A fitted model's guesses for real and hypothetical materials (not calculations).

ML-r2SCAN+U predicts that the (10-1) surface of monoclinic MgMnP2O7 (P21/c, #14) (from the bulk band edges) has a VBM depth below vacuum of 6.7 eV.

ML-r2SCAN meta-GGA gives the (110) surface of cubic Au3Ga3Ge4 (Im-3m, #229) an E_vac − EF of 4.4 eV.

ML-r2SCAN meta-GGA gives Co2AgPt2S4I (P3m1) an estimated VBM–CBM gap of 0.0 eV.

ML-r2SCAN+rVV10 with HSE06 band edges predicts that the Cs (100)/monoclinic HfZrO4 (001) [ferroelectric hafnia (100)] interface (remark: this method failed a lab check) has a ΦBn of 0.6 eV.